Estimates, from a fitted model

Columns: ML-estimated band gap energy [eV]; ML-estimated atomic volume Ω [Å³]; ML-estimated θ_D [kelvin]; ML-estimated bulk modulus K [GPa]
NaGeS2 = 2.7 22.8 260 27.9
Cs9SiSe3F25 = 5.4 20.2 150 15.7
In0.95Sb0.05Br = 1.9 32.5 140 18.5
K3P0.7As0.3 = 1.0 35.6 210 16.0
Gd2VMn0.25Sn0.75O6 = 1.8 12.20 430 168
AgScS2 = 2.1 19.86 260 69
MnSn2(CN)6 = 3.8 16.81 240 18.4
MgAg2GeS4 = 2.7 22.1 250 58
Ba4NaGa5Se12 = 2.5 28.1 200 32.2
rhombohedral CrGaTe3 (R-3) = 0.32 28.0 200 33.4
Ho0.85Yb0.15CuTeO = 1.6 18.43 220 78
NdTlS2 = 2.1 27.3 200 44.1
K0.6Na1.4ZnSnSe4 = 2.2 26.6 180 23.4
Br3CsGe0.79Sn0.21 = 2.3 36.5 140 14.5
Rb0.02YH0.18O1.4 = 5.1 13.77 470 134
NaSm0.7Tb0.3P2S6 = 2.6 22.2 250 35.1